Se$_{2}$TaTe$_{4}$V$_{2}$ (P3m1, trigonal) | ML-r²SCAN+rVV10 | heat of formation: -0.55 eV/atom
LuAl3O6 (R3m) | ML-HSE06+D3 | heat of formation: -3.31 eV/atom
Ba$_{2}$Cr$_{6}$FN (Fm$\bar{3}$m, cubic) | ML-r²SCAN+rVV10 | heat of formation: -0.45 eV/atom
Au$_{5}$Pd (C2, monoclinic) | ML-r²SCAN | heat of formation: -0.04 eV/atom